Estimates, from a fitted model

# ML-estimated band gap energy [electron volts]; ML-estimated highest zone-centre phonon frequency [cm⁻¹]; ML-estimated Debye characteristic temperature [kelvin]
Rb₁.₅₄Ti₇.₇Cu₀.₃O₁₆ | 2.87 910 520
Sm₃SiClO₆ | 5.54 948 384
CrPSe₄ | 0.99 486 210
TlGdSe₂ | 1.61 165 176
FeWN₁.₉₆V₀.₀₄ | 0.83 723 472
CeSb₂CdAg | 0.36 169 194
Al₁.₇Ho₀.₃O₃ | 7.50 883 752
Ca₅B₃O₉Cl | 6.09 1360 486
Tb₄TiTe₀.₂₄Se₃.₇₆O₄ | 0.23 574 273
InB₂Se₄Br | 2.30 894 171
Y₁.₇₄Sb₀.₂₆Te₃ | 0.67 183 223
Ba2CsCu3S5 | 0.85 396 232
Eu₀.₆Ho₁.₄HfS₅ | 1.41 387 281
Hf₀.₇₅Ti₀.₂₅S₂ | 1.21 356 249
GaSb₄Se₈ | 1.08 252 181
Cs₃Bi₁.₄₉Sb₀.₅₁Br₉ | 2.46 203 124